We used a machine-learned model to estimate what the named method would give for every value below; these are not calculations or measurements. Some random noise has been added.

Question: For the Rh(111)/rhombohedral perovskite-type LaAlO3(10-14) interface with an amount of Mg equivalent to 0.40 ML (remark: not checked against measurements), what is the relaxed work of separation (impurity left on the energetically preferred surface) in ML-predicted r2SCAN? Answer: about 1.25 J/m2.
The entry for Nb at an interstitial site directly beside one S atom in place of a host O atom in Cu2O records the ML-predicted HSE06 neutral-pair binding energy as -0.30 eV.
The ML-predicted r2SCAN+rVV10 relaxed film-substrate work of separation for the Ag(111)/Ti-ended Ti5Si3(0001) (Mn5Si3 structure) interface after the addition of a sheet density of 1.3e15 N atoms per cm² (remark: this method has passed no lab check, and failed one on pairs that react) is 1.0 J/m².
For the pair binding energy (energy of the isolated neutral defects minus that of the neutral pair) of the nearest-neighbour pair of Ta at an interstitial site and substitutional Au on the In site in InGaZnO4, ML-predicted HSE06 yields about 4.61 eV.
Next is S substituting for Si at the junction of ZrCu5 and Si(111) (remark: an idealized interface), where ML-predicted r2SCAN puts the bulk-to-interface transfer energy (dopant energy at the best interface site minus that in the semiconductor) at -2.03 eV.
Applied to the Sc_i defect at the interface of Si(001) with an overlayer of La5Si3 (remark: an idealized interface), ML-predicted r2SCAN gives the interface segregation energy (lowest-energy interface site minus semiconductor bulk site) as -1.2 eV.
[ML-predicted r2SCAN] The best-site segregation energy (interface minus semiconductor interior) for one F atom in an interstitial position at the ScRh3 (relaxed from COD 2310176)/Si(001) interface (remark: an idealized interface) is -0.9 eV.
We report the ML-predicted r2SCAN interface segregation energy (referenced to the dopant inside the semiconductor, negative if the best interface site attracts it) for the Ni_i defect located at the SiGe(110)/Ca boundary (remark: an idealized interface) as about -0.77 eV.
Question: For one As atom in place of a host Ge atom at the plane of contact between NiSi and Ge(110) (remark: an idealized interface), what is the interface segregation energy (referenced to the dopant inside the semiconductor, negative if the best interface site attracts it) in ML-predicted r2SCAN? Answer: about -0.82 eV.
For a system consisting of a single Ru interstitial at the interface that Si(110) forms with Er3Si5 (AlB2 type with ordered vacancies) (remark: an idealized interface), the ML-predicted r2SCAN segregation energy (negative when the best interface site is more stable than a site inside the semiconductor) is -2.4 eV.
ML-predicted HSE06 | the defect in germanium made by adding one O atom in an interstitial position to the N2V complex | neutral-interstitial binding energy | about 1.79 eV
The ML-predicted HSE06 defect-pair binding energy (all species neutral, positive for attraction) for the 1NN complex of Fe on the Sc sublattice with Bi occupying one O site in Sc2O3 is about 2.9 eV.
Within ML-predicted HSE06, the pairwise binding energy for one Ru atom in place of a host Zr atom paired with the Pd_Zr substitutional defect at nearest-neighbour distance in monoclinic ZrO2 (remark: all defects neutral) comes to 0.6 eV.
